Estimates for ideal, clean interfaces

When the hexagonal TaSi₂(0001)/hexagonal PbI₂(0001) [4H polytype] interface is calculated with ML-estimated r2SCAN+rVV10 (remark: this method failed a lab check: work of separation), the work of separation W_sep is 0.8 J/m^2.
When P63mc CdS(11-20) on Pnma Sr3GeO(100) is calculated with ML-estimated r2SCAN+rVV10, the work of separation W_sep is 1.3 J/m^2.
When the cubic V₃Sn(110)/cubic Ag(100) interface is calculated with ML-estimated r2SCAN+rVV10, the work of separation W_sep is 2.8 J/m^2.
When the tetragonal BaO₂(001)/GaSe(0001) [P6̄m2] interface is calculated with ML-estimated r2SCAN+rVV10, the work of separation W_sep is 0.3 J/m^2.
When an Ag(111) coating on TaN-terminated tungsten carbide-type TaN(101̄1) is calculated with ML-estimated r2SCAN+rVV10 (remark: this method has passed no lab check, and failed one on pairs that react), the work of separation W_sep is 2.1 J/m^2.
When a Mo(110) coating on SrMoO₄(001) is calculated with ML-estimated r2SCAN+rVV10 (remark: this method failed a lab check: a work of adhesion's change between two substrates), the work of separation W_sep is 1.5 J/m^2.
When the cubic ErMg(111)/hexagonal C(0001) interface is calculated with ML-estimated r2SCAN+rVV10, the work of separation W_sep is 1.2 J/m^2.
When the hexagonal Pt₂Si₃(0001)/hexagonal Hf₅Al₃N(0001) interface is calculated with ML-estimated r2SCAN+rVV10, the work of separation W_sep is 3.3 J/m^2.
When the orthorhombic HfSi(001)/trigonal MgBe₂N₂(0001) interface is calculated with ML-estimated r2SCAN+rVV10 (remark: this method failed a lab check: work of separation), the work of separation W_sep is 1 J/m^2.
When Fm-3m K2PdCl6(111) on Cmce P(010) is calculated with ML-estimated r2SCAN+rVV10, the work of separation W_sep is 0.3 J/m^2.
When the cubic LaPd₃(100)/orthorhombic Ru₂Si(001) interface is calculated with ML-estimated r2SCAN+rVV10, the work of separation W_sep is 3.4 J/m^2.
We ran ML-estimated r2SCAN+rVV10 on the cubic LaSe(100)/trigonal BaMg₂As₂(101̄1) interface (remark: this method failed a lab check: work of separation) and found that its work of separation W_sep is 1 J/m^2.